A fitted model's guesses for materials that may not exist (not first-principles results)

Within ML-DFT-r2SCAN, LiMnSe2 in Pnnm is found to have a largest site-resolved magnetic moment of 4 Bohr magnetons. Within ML-DFT-r2SCAN, PdMn4Pt in F-43m is found to have an imaginary dielectric function ε<sub>2</sub> (interband only) at 0.5 eV of 53. A C dopant on an O site in K<sub>6</sub>Si<sub>2</sub>O<sub>7</sub> in P2<sub>1</sub>/c, #14 was studied in ML-DFT-HSE06 (remark: further charges may be stable), where its (0/1+) CTL below the CBM equals 3.6 eV. Within ML-r2SCAN+rVV10 shifted to the HSE06 gap, AgMg<sub>2</sub>InS<sub>4</sub> (silver magnesium indium sulfide) in Cm, #8 is found to have a long-wavelength birefringence of 0.06.